Machine-learning estimates, not calculations

We ran ML-predicted r²SCAN+rVV10 on a film of trigonal SiO2(01-11) on tetragonal AlGaAs2(112) [zincblende (110)] and found that its separation work is 1.11 J/m^2.

We ran ML-predicted r²SCAN+rVV10 on a film of TiSi2(001) (Cmcm) on bcc W(100) and found that its separation work is 4.74 J/m^2.